Output of a DFT surrogate.

Task: estimate the ML-r2SCAN+rVV10 result for ScTaNbO6 in P42nm.
Answer: hole effective mass mp* 6.0 m_0

Q: What does ML-DFT (r2SCAN) give for Ca3La2MgTa2O12 in P1?
A: The hole effective mass mp* is 5.7 m_0.

Q: What does ML-r2SCAN+rVV10 give for Mn₃Se₂S in Pmmn?
A: The hole effective mass mp* is 0.97 m_0.

Q: What does ML-r2SCAN+U give for KCoPO₄·H₂O in Pc?
A: The hole effective mass mp* is 14.4 m_0.

Task: estimate the ML-r2SCAN+U result for ScCrWO₆ in P-31c.
Answer: hole effective mass mp* 6.2 m_0

Task: estimate the ML-r2SCAN+U result for RbCa9FeO15F7 in I-43m.
Answer: hole effective mass mp* 11.5 m_0

Q: What does ML-r2SCAN+rVV10 give for Cd₂SbBr in I-42d?
A: The hole effective mass mp* is 0.82 m_0.

Task: estimate the ML-r2SCAN+rVV10 result for TlAl₅S₆ in P2₁/m.
Answer: hole effective mass mp* 1.31 m_0

Q: What does ML-r2SCAN, without spin-orbit coupling, averaged at 300 K, over all directions give for ZnGeS₂ in Pmc2₁?
A: The average hole effective mass is 0.69 m_0.

Task: estimate the ML-r2SCAN+rVV10 result for (H3Te)(HF)F in P21/c.
Answer: hole effective mass mp* 1.19 m_0

Q: What does ML-DFT (r2SCAN) give for K3Ba2NpO6 in C2/m?
A: The hole effective mass mp* is 24.9 m_0.

Task: estimate the ML-r2SCAN+rVV10 result for BaMgZnS₃ in Pnma.
Answer: hole effective mass mp* 1.20 m_0

Q: What does ML-r2SCAN+U give for CrTa₂F₁₂ in P-1?
A: The hole effective mass mp* is 28.6 m_0.

Task: estimate the ML-r2SCAN+U result for Ba₂PuSbO₆ in C2/m.
Answer: hole effective mass mp* 10.5 m_0

Q: What does ML-r2SCAN+U give for MnIn₄Fe₈O₁₉ in C2/c?
A: The hole effective mass mp* is 4.9 m_0.

Task: estimate the ML-DFT (r2SCAN) result for Sr₃Ga₂O₆ in R-3.
Answer: hole effective mass mp* 5.4 m_0